Compound; Theory; Remark; Result
In₀.₈₁₂₅Ga₀.₁₈₇₅As₀.₅P₀.₅/InP₀.₃₇₅As₀.₆₂₅ (substrate: InP(001)); ML-HSE06 + SOC; this method failed a lab check; conduction band lineup (second layer measured from the first layer) -0.10 eV
hexagonal SrIn₂P₂(0001) with a body-centered cubic Li(100) overlayer; ML-r²SCAN+rVV10; this method failed a lab check; interface separation energy 1.89 J m-2